Machine-learning estimates, not calculations

compound  symmetry  system  functional  remark  result
beta-Si3N4  -  Cr_i-Mg_Si  estimated hybrid DFT (HSE06)  shallow levels aren't counted  (+1/0) defect level above the top of the valence band 1.05 eV
InGaZnO4  P2/m  Mg on Zn's site next to Nb on Zn's site, an ordered alloy  ML-hybrid DFT (HSE06)  -  pair binding energy for neutral pair from neutral constituents (> 0 is attractive) 0.05 eV